Machine-learning estimates, not calculations

crystal	method	remark	work of separation [J/m²]
film of tetragonal CuAl₂(110) on spinel ZnCr₂O₄(100)	ML-predicted r2SCAN+rVV10	this method failed a lab check: work of separation	2.7
film of anti-ThCr2Si2-type Gd₂BiO₂(001) on orthorhombic CaAg(010)	ML-predicted r2SCAN+rVV10	-	2
Pm-3m SrHg(110) on Fm-3m TmN(100)	ML-predicted r2SCAN+rVV10	this method failed a lab check: work of separation	1.2
film of pyrochlore Bi₂Ir₂O₇(100) on cubic FeCo(110)	ML-predicted r2SCAN+rVV10	-	2.3
CuPd(110) on SnO2-ended BaSnO3(001) (cubic perovskite structure)	ML-predicted r2SCAN+rVV10	this method failed a lab check: a work of adhesion's change between two substrates	1.8
film of tetragonal CuInS₂(101) on tetragonal CuGaSe₂(101)	ML-predicted r2SCAN+rVV10	-	1.1
film of FeB-type ZrGe(110) on orthorhombic Cr₃C₂(001)	ML-predicted r2SCAN+rVV10	-	3.5
film of monoclinic Ni₅Ge₃(110) on monoclinic TaTe₂(201̄)	ML-predicted r2SCAN+rVV10	-	1.2
film of bcc Ta(100) on tetragonal Ba₂ZnN₂(101)	ML-predicted r2SCAN+rVV10	this method failed a lab check: work of separation	1.6
film of tetragonal CuAu(001) on orthorhombic RuP₂(010)	ML-predicted r2SCAN+rVV10	this method failed a lab check: work of separation	2.7
film of tetragonal Pt₃Ge(101) on tetragonal FeNi(101)	ML-predicted r2SCAN+rVV10	-	3.8
film of ferroelectric orthorhombic HfO₂(110) on tetragonal KAlF₄(001)	ML-predicted r2SCAN+rVV10	-	0.6
film of fcc Au(100) on hexagonal Na₃Sb(0001)	ML-predicted r2SCAN+rVV10	this method failed a lab check: work of separation	1
film of hexagonal BaAg₅(112̄1) on rock-salt LaBi(100)	ML-predicted r2SCAN+rVV10	-	1.1
film of tetragonal CoPt(100) on antifluorite Na₂O(111)	ML-predicted r2SCAN+rVV10	this method failed a lab check: work of separation	0.8
film of cubic Si(111) on antifluorite Na₂Te(111)	ML-predicted r2SCAN+rVV10	-	0.6
Fm-3m InTe(100) on Ima2 Ba2In2O5(100)	ML-predicted r2SCAN+rVV10	this method failed a lab check: work of separation	2
Fd-3m YPt2(110) on Fm-3m Xe(110)	ML-predicted r2SCAN+rVV10	this method failed a lab check: work of separation	0.3
film of β-Ta₂N(101̄0) on orthorhombic Ca₂Ge(001)	ML-predicted r2SCAN+rVV10	this method failed a lab check: work of separation	2.1
film of tetragonal TiH₂(101) on rhombohedral LaCuO₃(112̄0)	ML-predicted r2SCAN+rVV10	-	3.5
film of orthorhombic Nb₂C(100) on bcc Na(110)	ML-predicted r2SCAN+rVV10	-	1.2
R-3m RbTbSe2(0001) on Fm-3m MgO(100)	ML-predicted r2SCAN+rVV10	-	0.2
film of rhombohedral PdCoO₂(0001) on wurtz-kesterite Ag₂ZnSiS₄(010)	ML-predicted r2SCAN+rVV10	this method failed a lab check: work of separation	2.2
film of fcc Cu(100) on hexagonal Nb₃Se₄(112̄0)	ML-predicted r2SCAN+rVV10	-	1.2
film of cubic LaRh₂(110) on cubic C(110)	ML-predicted r2SCAN+rVV10	this method failed a lab check: work of separation	4
film of orthorhombic Cu₃Sn(021) on orthorhombic Ru₂Si(001)	ML-predicted r2SCAN+rVV10	-	3.1
film of hexagonal NdGa₂(101̄2) on CsCl-type TlCl(100)	ML-predicted r2SCAN+rVV10	this method failed a lab check: work of separation	1.1
P63/mmc Ti3SiC2(0001) on P-3m1 CaZn2As2(0001)	ML-predicted r2SCAN+rVV10	this method failed a lab check: work of separation	2.8
Pm-3m TmTl(110) on I41/a SrWO4(001)	ML-predicted r2SCAN+rVV10	this method failed a lab check: work of separation	1.3
film of fcc Pt(111) on A15 Nb₃Te(111)	ML-predicted r2SCAN+rVV10	-	5
film of cubic HfRu(110) on tetragonal CrO₂(100)	ML-predicted r2SCAN+rVV10	-	3.2
Fd-3m Si(110) on Cmc21 Ge2ON2(110)	ML-predicted r2SCAN+rVV10	-	2.2